# ML estimates for real and hypothetical materials (not simulated directly)

Within ML-r2SCAN meta-GGA, AgMg4Nb3S12Sc2 (Ama2) (remark: without LO-TO splitting) is found to have a top optical phonon of 411 cm⁻¹.
Mg2FeVO6 (magnesium iron vanadium oxide) (C2/m) was studied in ML-r²SCAN+U (remark: without LO-TO splitting), where its top optical phonon equals 801 cm⁻¹.
Within ML-r²SCAN+rVV10, Ge6Nb5S30Sc4 (I41/amd) (remark: without LO-TO splitting) is found to have a top optical phonon of 470 cm⁻¹.
Al7SbSeTe10Zn2 (Pc) was studied in ML-r2SCAN meta-GGA (remark: without LO-TO splitting), where its top optical phonon equals 370 cm⁻¹.
Within ML-r2SCAN meta-GGA, the In-W compound InW2 (Pnnm) (remark: without LO-TO splitting) is found to have a top optical phonon of 261 cm⁻¹.
BaBrHO (Pnma) was studied in ML-r2SCAN meta-GGA (remark: without LO-TO splitting), where its top optical phonon equals 3775 cm⁻¹.
Hg2CaMoO6 (mercury calcium molybdenum oxide) (P21/c) was studied in ML-HSE06 hybrid DFT (remark: without LO-TO splitting), where its top optical phonon equals 820 cm⁻¹.
Within ML-r²SCAN+U, Mg2NiO3 (magnesium nickel oxide) (C2/m) (remark: without LO-TO splitting) is found to have a top optical phonon of 573 cm⁻¹.
Bi2O6S (P21/c) was studied in ML-r2SCAN meta-GGA (remark: without LO-TO splitting), where its top optical phonon equals 1104 cm⁻¹.
In4GeS4 (Pa-3) was studied in ML-HSEsol (remark: without LO-TO splitting), where its top optical phonon equals 337 cm⁻¹.
C6H4F2CuN2S (P21/m) was studied in ML-r²SCAN+rVV10 (remark: without LO-TO splitting), where its top optical phonon equals 3307 cm⁻¹.
Sr2CoH6 (strontium cobalt hydride) (Fm-3m) was studied in ML-r2SCAN meta-GGA (remark: without LO-TO splitting), where its top optical phonon equals 1636 cm⁻¹.
Within ML-r²SCAN+rVV10, BiIrF8 (P21/m) (remark: without LO-TO splitting) is found to have a top optical phonon of 686 cm⁻¹.
Within ML-r²SCAN+U, Ga2Cr(GeO3)(PO4) (P21) (remark: without LO-TO splitting) is found to have a top optical phonon of 1097 cm⁻¹.
Within ML-r2SCAN meta-GGA, Hf2VN4 (hafnium vanadium nitride) (P63/mmc) (remark: without LO-TO splitting) is found to have a top optical phonon of 749 cm⁻¹.
BBa6O20P5 (I-4c2) was studied in ML-r2SCAN meta-GGA (remark: without LO-TO splitting), where its top optical phonon equals 1189 cm⁻¹.
Within ML-r2SCAN meta-GGA, the Sr-Cu-Pd compound SrCu4Pd8 (I4/mmm) (remark: without LO-TO splitting) is found to have a top optical phonon of 255 cm⁻¹.
Within ML-r2SCAN meta-GGA, BCrH12Na6 (Cmm2) (remark: without LO-TO splitting) is found to have a top optical phonon of 2147 cm⁻¹.
Within ML-r²SCAN+rVV10, Cd4Te3S (Pmn21) (remark: without LO-TO splitting) is found to have a top optical phonon of 263 cm⁻¹.
Al2BiIrK3Pt (Pmm2) was studied in ML-r²SCAN+rVV10 (remark: without LO-TO splitting), where its top optical phonon equals 368 cm⁻¹.
double perovskite IrLa2MgO6 was studied in ML-r2SCAN meta-GGA (remark: without LO-TO splitting), where its top optical phonon equals 680 cm⁻¹.
Rb2Ti5Mo3O20 (rubidium titanium molybdenum oxide) (Pnc2) was studied in ML-r²SCANh (remark: without LO-TO splitting), where its top optical phonon equals 1010 cm⁻¹.
Within ML-r²SCAN+U, Lu3ScMn2O8 (C2/m) (remark: without LO-TO splitting) is found to have a top optical phonon of 621 cm⁻¹.
Within ML-r2SCAN meta-GGA, Ir2VSi (iridium vanadium silicide) (P4/mmm) (remark: without LO-TO splitting) is found to have a top optical phonon of 350 cm⁻¹.
Ba4ZrW2O12 (R-3m) was studied in ML-r2SCAN meta-GGA (remark: without LO-TO splitting), where its top optical phonon equals 877 cm⁻¹.
Within ML-r²SCAN+rVV10, FeP3 (R-3) (remark: without LO-TO splitting) is found to have a top optical phonon of 502 cm⁻¹.
Within ML-r2SCAN meta-GGA, AgMgPS4 (Pna21) (remark: without LO-TO splitting) is found to have a top optical phonon of 546 cm⁻¹.
Within ML-r2SCAN meta-GGA, Ba3Ca6PbO10 (barium calcium lead oxide) (P-31m) (remark: without LO-TO splitting) is found to have a top optical phonon of 498 cm⁻¹.
Sr6Sc2Al4O15 (P2/c) was studied in ML-r2SCAN meta-GGA (remark: without LO-TO splitting), where its top optical phonon equals 911 cm⁻¹.
Within ML-r²SCAN+U, Au11V6O26 (P-1) (remark: without LO-TO splitting) is found to have a top optical phonon of 935 cm⁻¹.
Na6Nd6Hg2Pt3O19 (Pna21) was studied in ML-r2SCAN meta-GGA (remark: without LO-TO splitting), where its top optical phonon equals 672 cm⁻¹.
C12H12ClCuN5O6 (P-1) was studied in ML-r²SCAN+rVV10 (remark: without LO-TO splitting), where its top optical phonon equals 3473 cm⁻¹.